Machine-learning estimates for possibly hypothetical materials (not calculations)

formula	symmetry	system	method	remark	result
In9Au2Ba3	Immm	-	ML-r2SCAN meta-GGA	-	interband ε2 (1 eV) 40.5
Co3CrSr3F16	Cmc21	-	ML-r²SCAN+U	-	estimated gap slope with log volume 0.96 eV
tetragonal Th2N2Te(101) deposited on tetragonal Cu2HgSiTe4(103)	-	-	ML-r²SCAN+rVV10	-	shortest distance across 1.87 Å
film of hexagonal titanium(0001) on trigonal CaMg2As2(0001)	-	-	ML-r²SCAN+rVV10 with HSE06 band edges	this method failed a lab check	hole barrier 1.51 eV
MoNiCu2Ga3Th	P6/mmm	-	ML-r2SCAN meta-GGA	-	states at Fermi level with spin-orbit coupling 0.424 per eV per atom
Rb3Lu2BiSe6	C2/m	-	ML-r²SCAN+rVV10 shifted to the HSE06 gap	-	refractive index at 589 nm 2.66
Nd2O2(CN2)	P-3m1	at 300 K	ML-r2SCAN meta-GGA	-	frequency below which heat is carried (90%) 163 cm-1
RbCdSe3Mo3N3	P21/c	-	ML-HSE06 hybrid DFT	-	volume 22.2 Å³ per atom